Calculated results with some random noise added

Compound & Symmetry & Case & Method & Result \\
\hline
A-type La$_{2}$O$_{3}$ & - & Al$_\text{La}$-V$_\text{O}$ & approximate HSE06 & transition level below conduction band (-1/-2) 0.1 eV \\
alpha-quartz SiO2 & P3221 & As on Si's site next to interstitial F & approximate HSE06 & transition level below conduction band (+1/0) 7.51 eV \\
3C-SiC & F-43m & O$_\text{C}$-V$_\text{Si}$ & approximate HSE06 & transition level below conduction band (+1/0) 0.99 eV \\
wurtzite AlN & P6$_{3}$mc & B$_\text{Al}$-N$_\text{i}$ & approximate HSE06 & transition level below conduction band (+1/0) 4.21 eV \\